Compound, Method, Remark, W_sep [J/m²]
Pd(001)/BeO(101̄0) (wurtzite structure), ML-r2SCAN+rVV10, this method failed a lab check, 0.93
Cu(111) on TiB(101) (FeB structure), ML-r2SCAN+rVV10, this method failed a lab check, 3.45
Pb(001)/Pd-terminated PdCoO₂(0001) (delafossite structure), ML-r2SCAN+rVV10, this method failed a lab check, 3.19
CuZn(110)/IrO₂(101) (rutile structure), ML-r2SCAN+rVV10, this method failed a lab check, 2.36